Properties predicted by machine learning

Calculations on the Fm-3m SrF2(111)/P-3m1 ZrSe2(0001) interface with ML-r2SCAN+rVV10 with HSE06 band edges yield a band offset VBM(SrF2) − VBM(ZrSe2) of -3.39 eV. With ML-r2SCAN+rVV10 with HSE06 band edges, we obtain for the F-43m CdTe(110)/Fm-3m NaI(100) interface, fit 3 a band offset VBM(CdTe) − VBM(NaI) of 1.12 eV. With ML-r2SCAN+rVV10 with HSE06 band edges, we obtain for the I-42d CuGaSe2(101)/P-4m2 Si3Ge(112) [diamond structure (110)] interface a band offset VBM(CuGaSe2) − VBM(Si3Ge) of -0.51 eV. With ML-r2SCAN+rVV10 with HSE06 band edges, we obtain for the P63mc CdS(11-20)/I4/m Ga2Te5(121) interface, fit 3 a band offset VBM(CdS) − VBM(Ga2Te5) of -0.95 eV.